Estimates, from a fitted model

ML-estimated C11 [gigapascals]:
Dy6WO12 (space group R-3): 247
TiN0.8835O0.0465: 583
K3CrBr6: 24.2
NiH2: 222
Sn0.03Pb0.97: 51
HoNb6W10: 346
SrZn0.99Ni0.01F4 (space group I4_1/a, no. 88): 92
Be2I: 84
Mo3Sb5.12Te1.88: 180
Zr2S: 217
YIr2B2C: 332
Ba0.8Zn1.2GeO4: 129
AlSe: 102
Tb4Gd2Ti6O21: 321
Dy0.6La0.4: 58
W0.96N0.04: 500
Al1.97Gd0.03O3: 443
MnPbO3 (space group R-3c, no. 167): 202
Mo0.03Li0.97: 15.0
V2Fe4O9: 224
BaAs2Se6: 41.8
KRb3Cr2O8: 49.4
B4Ge2.97O12Sn0.03: 131
BaGe2N2O2: 178